Estimated by a model fitted to DFT

When a cubic LaMg(100)/δ-Ni2Si(100) stack is calculated with ML-predicted r2SCAN+rVV10, the work of separation (WoS) is 3.33 J/m2.

When a bcc Cr(110)/cubic GaAs(110) stack is calculated with ML-predicted r2SCAN+rVV10 (remark: this method failed a lab check: work of separation), the work of separation (WoS) is 2.54 J/m2.

When Fm-3m KBr(110) on P-3m1 CaZn2P2(10-11) is calculated with ML-predicted r2SCAN+rVV10, the work of separation (WoS) is 0.41 J/m2.

When C2/m CoGe(001) on Pm-3m TiIr3(100) is calculated with ML-predicted r2SCAN+rVV10, the work of separation (WoS) is 4.87 J/m2.

When C2/c NdB3O6(10-1) on P4mm PbTiO3(100) is calculated with ML-predicted r2SCAN+rVV10, the work of separation (WoS) is 1.19 J/m2.

When a cubic LaCd(100)/bcc Nb(111) stack is calculated with ML-predicted r2SCAN+rVV10, the work of separation (WoS) is 2.74 J/m2.

We ran ML-predicted r2SCAN+rVV10 on Fm-3m Au(100) on Pm-3m Pd3Sn(111) and found that its work of separation (WoS) is 2.56 J/m2.

When a trigonal PtSe2(0001)/orthorhombic CaTi2O4(001) stack is calculated with ML-predicted r2SCAN+rVV10, the work of separation (WoS) is 1.29 J/m2.

When a trigonal TiTe2(0001)/cubic Rb2Se(110) stack is calculated with ML-predicted r2SCAN+rVV10 (remark: this method failed a lab check: work of separation), the work of separation (WoS) is 0.3 J/m2.

When a hexagonal TaSi2(10-11)/orthorhombic Nb2C(100) stack is calculated with ML-predicted r2SCAN+rVV10, the work of separation (WoS) is 4.3 J/m2.

When P63/mmc MnSb(10-11) on P4/mmm CuAu(110) is calculated with ML-predicted r2SCAN+rVV10, the work of separation (WoS) is 2.16 J/m2.

We ran ML-predicted r2SCAN+rVV10 on a face-centered cubic Ag(111)/tetragonal Hf3Ge2(110) stack and found that its work of separation (WoS) is 2.7 J/m2.

We ran ML-predicted r2SCAN+rVV10 on P4/nmm BaHCl(001) on Pa-3 RuSe2(100) and found that its work of separation (WoS) is 0.64 J/m2.

When a NaCl-type HoN(100)/cubic Si(111) stack is calculated with ML-predicted r2SCAN+rVV10, the work of separation (WoS) is 1.94 J/m2.

We ran ML-predicted r2SCAN+rVV10 on P-3m1 Ba5Nb4O15(0001) on P-3m1 MgBe2N2(0001) and found that its work of separation (WoS) is 0.92 J/m2.

We ran ML-predicted r2SCAN+rVV10 on a pyrochlore Bi2Ru2O7(110)/cubic CdS(110) stack (remark: this method failed a lab check: work of separation) and found that its work of separation (WoS) is 0.99 J/m2.

When a cubic HfPdSn(110)/chalcopyrite CuInTe2(110) stack is calculated with ML-predicted r2SCAN+rVV10, the work of separation (WoS) is 2.04 J/m2.

When Pnma NiSi(001) on R-3m MgAl2Se4(0001) is calculated with ML-predicted r2SCAN+rVV10 (remark: this method failed a lab check: work of separation), the work of separation (WoS) is 0.34 J/m2.

We ran ML-predicted r2SCAN+rVV10 on Pm-3m TaIr3(111) on Pm-3m LaMg(100) and found that its work of separation (WoS) is 3.34 J/m2.

When an orthorhombic Ru5Si3(010)/tetragonal LaOF(101) stack is calculated with ML-predicted r2SCAN+rVV10 (remark: this method failed a lab check: work of separation), the work of separation (WoS) is 1.19 J/m2.

We ran ML-predicted r2SCAN+rVV10 on I-42d AgGaSe2(103) on 4H SiC(10-10) and found that its work of separation (WoS) is 2.22 J/m2.

We ran ML-predicted r2SCAN+rVV10 on a cubic LaSb(100)/tetragonal Ti5Te4(110) stack and found that its work of separation (WoS) is 0.62 J/m2.

We ran ML-predicted r2SCAN+rVV10 on Ce(001) on polar orthorhombic hafnia-type ZrO2(100) (remark: this method failed a lab check: a work of adhesion's change between two substrates) and found that its interfacial cleavage energy is 2.16 J/m2.

We ran ML-predicted r2SCAN+rVV10 on I4/mcm Zr2Ni(110) on Pn-3m Cu2O(111) (remark: this method failed a lab check: work of separation) and found that its work of separation (WoS) is 4.02 J/m2.

When a monoclinic Ni3Sn4(001)/tetragonal AgGaSe2(101) stack is calculated with ML-predicted r2SCAN+rVV10 (remark: this method failed a lab check: work of separation), the work of separation (WoS) is 1 J/m2.

We ran ML-predicted r2SCAN+rVV10 on a tetragonal W5Si3(100)/hexagonal YGa2(11-20) stack and found that its work of separation (WoS) is 2.45 J/m2.

When a tetragonal Nb21S8(100)/orthorhombic PdGe(101) stack is calculated with ML-predicted r2SCAN+rVV10, the work of separation (WoS) is 2.7 J/m2.

When P-3m1 TiSe2(0001) on R-3m RbLuSe2(10-14) is calculated with ML-predicted r2SCAN+rVV10 (remark: this method failed a lab check: work of separation), the work of separation (WoS) is 0.38 J/m2.

We ran ML-predicted r2SCAN+rVV10 on a MAX-phase Ti2AlN(10-10)/cubic BaMoO3(100) stack and found that its work of separation (WoS) is 1.95 J/m2.

We ran ML-predicted r2SCAN+rVV10 on a cubic LaRu2(111)/L12 NbRh3(111) stack and found that its work of separation (WoS) is 3.53 J/m2.

We ran ML-predicted r2SCAN+rVV10 on a hexagonal K3Sb(10-10)/trigonal HfS2(0001) stack and found that its work of separation (WoS) is 0.49 J/m2.

When a B20 PdGa(100)/cubic Cu3Au(100) stack is calculated with ML-predicted r2SCAN+rVV10, the work of separation (WoS) is 2.87 J/m2.